ML-r2SCAN predicts that Y2NI3 (space group Pmma) has a conduction-band polaron mass of 1.50 m0.

ML-r2SCAN+U gives TiMn(BO<sub>3</sub>)<sub>2</sub> (space group No. 2) a vib. free energy (200 K) of 92.2 meV atom⁻¹.

ML-r2SCAN predicts that Al<sub>3</sub>V<sub>3</sub>Fe<sub>3</sub>SiPd<sub>2</sub> (space group No. 191) has an interband ε<sub>2</sub> at 3 eV of 16.3.

ML-r2SCAN gives Mn<sub>14</sub>ZnCd<sub>2</sub>Ga<sub>12</sub>Pt<sub>7</sub> (space group No. 1) an interband ε<sub>2</sub> at 3 eV of 14.5.